Predictions of a model fitted to DFT.

Calculations on non-crystalline Ge59S41 (at.%) with ML-DFT (r2SCAN) (remark: a learned potential made the glass) yield a static dielectric constant ε_0 of 20.0.

With ML-DFT (r2SCAN), we obtain for amorphous Al94Hf6 oxynitride with 17% N (remark: a learned potential made the glass) a static dielectric constant ε_0 of 9.6.

Calculations on amorphous Ni49Zr30Si21 oxynitride with 33% N with ML-DFT (r2SCAN) (remark: a learned potential made the glass) yield a static dielectric constant ε_0 of 16.2.

Calculations on non-crystalline Ge35As14S51 (at.%) with ML-DFT (r2SCAN) (remark: a learned potential made the glass) yield a static dielectric constant ε_0 of 11.3.

Calculations on non-crystalline HfO2–Al2O3–SiO2–TiO2 (58.3 mol% HfO2, 19 mol% Al2O3, 16.7 mol% SiO2, 6 mol% TiO2) with ML-DFT (r2SCAN) (remark: a learned potential made the glass) yield a static dielectric constant ε_0 of 13.2.

Calculations on non-crystalline B0.92Y0.08O0.3N0.8 with ML-DFT (r2SCAN) (remark: a learned potential made the glass) yield a static dielectric constant ε_0 of 7.03.

Calculations on non-crystalline La2O3–TiO2–SiO2 (31.6 mol% La2O3, 36.8 mol% TiO2, 31.6 mol% SiO2) with ML-DFT (r2SCAN) (remark: a learned potential made the glass) yield a static dielectric constant ε_0 of 19.0.

Calculations on amorphous Zn40Mo38Nb22 oxide with ML-DFT (r2SCAN) (remark: a learned potential made the glass) yield a static dielectric constant ε_0 of 14.7.

With ML-DFT (r2SCAN), we obtain for non-crystalline SrO–TiO2–PbO (53 mol% SrO, 39 mol% TiO2, 8 mol% PbO) (remark: a learned potential made the glass) a static dielectric constant ε_0 of 15.5.

Calculations on non-crystalline Y2O3–WO3–Ta2O5 (43.5 mol% Y2O3, 38.7 mol% WO3, 17.7 mol% Ta2O5) with ML-DFT (r2SCAN) (remark: a learned potential made the glass) yield a static dielectric constant ε_0 of 17.2.

With ML-DFT (r2SCAN), we obtain for non-crystalline Ge31Se38S31 (at.%) (remark: a learned potential made the glass) a static dielectric constant ε_0 of 6.83.

With ML-DFT (r2SCAN), we obtain for non-crystalline Y0.86Ti0.14O1.18N0.26 (remark: a learned potential made the glass) a static dielectric constant ε_0 of 20.5.